Estimates for ideal, clean interfaces

ML-r2SCAN+rVV10 predicts that Ta(110) in contact with WSi2(001) (remark: this method has passed no lab check, and failed one on pairs that react) has a work of separation of 4.6 J/m². ML-r2SCAN+rVV10 gives HfPdSn(100) covered by CsH(100) a work of separation of 1.24 J/m². ML-r2SCAN+rVV10 predicts that hexagonal Co(10-10) covered by CrO2(110) has a work of separation of 1.8 J/m². ML-r2SCAN+rVV10 predicts that ScAlO3(100) covered by Rb2O(100) has a work of separation of 0.76 J/m². ML-r2SCAN+rVV10 gives Te(10-10) covered by ZrSiO4(110) a work of separation of 0.26 J/m². ML-r2SCAN+rVV10 gives SiO2(001) [I-42d] covered by Ti3O(10-10) (remark: this method failed a lab check: work of separation) a work of separation of 3.42 J/m². ML-r2SCAN+rVV10 gives R-3c AlF3(10-11) on R-3c RhF3(0001) a work of separation of 1.07 J/m². ML-r2SCAN+rVV10 gives Hf5Ge3(10-10) covered by HoRh(100) a work of separation of 4.54 J/m².